Estimates, from a fitted model

Table. ML-estimated elastic constant C11 [GPa].
HBrO3 = 39.9
Cs0.25Rb0.75Cl = 36.9
Hf4C5N12 = 137
tetragonal Eu2Zn (No. 139) = 35.2
F2 = 6.3
Li5La3Al2O10 = 192
NbHfMn = 206
Ba3K4GaF13 = 72
Ta0.28W0.72 = 453
Nd0.4Sc0.6 = 76
Fe0.8Mn0.2 = 197
SrLiF3 = 132
HoNi2Sn2N = 206
Rb2MgBF7 = 69
Rb2TeBr1.87Cl4.13 = 21.4
CsLuO2 = 180